Estimated by a model fitted to DFT

Within ML-predicted r2SCAN+rVV10, Fe(110) on V2C(111) (ζ-Fe2N structure) (remark: this method has passed no lab check, and failed one on pairs that react) is found to have a work of separation of 4.27 J/m².
Pm-3m MgAg(100) on I-42d SiO2(100) was studied in ML-predicted r2SCAN+rVV10 (remark: this method failed a lab check: work of separation), where its work of separation equals 2.28 J/m².
a titanium aluminum carbide 312 (0001)/BaAgP (0001) stack was studied in ML-predicted r2SCAN+rVV10 (remark: this method failed a lab check: work of separation), where its work of separation equals 0.85 J/m².
a Ti₅Se₄ (110)/Ta₂AlC (0001) stack was studied in ML-predicted r2SCAN+rVV10, where its work of separation equals 2.43 J/m².
Within ML-predicted r2SCAN+rVV10, a samarium (0001)/tantalum disilicide (101̄0) stack is found to have a work of separation of 3.28 J/m².
Within ML-predicted r2SCAN+rVV10, a TiW (100) [bcc (100)]/AuZn (100) stack is found to have a work of separation of 4.14 J/m².
Within ML-predicted r2SCAN+rVV10, P6/mmm ThIr5(0001) on P63/mmc ZrNi3(0001) is found to have a work of separation of 5.4 J/m².
Within ML-predicted r2SCAN+rVV10, a LaPd₃ (110)/BaHfN₂ (001) stack (remark: this method failed a lab check: work of separation) is found to have a work of separation of 1.64 J/m².
Within ML-predicted r2SCAN+rVV10, a gadolinium antimonide (100)/copper (100) stack is found to have a work of separation of 1.87 J/m².
an iridium (111)/La₂BiO₂ (103) stack was studied in ML-predicted r2SCAN+rVV10, where its work of separation equals 2.24 J/m².
Within ML-predicted r2SCAN+rVV10, a ditantalum silicide (101)/titanium trialuminide (001) stack is found to have a work of separation of 3.8 J/m².
calcium (001) on V-terminated trivanadium silicide (001) (A15 structure) was studied in ML-predicted r2SCAN+rVV10 (remark: this method has passed no lab check, and failed one on pairs that react), where its work of separation equals 2.01 J/m².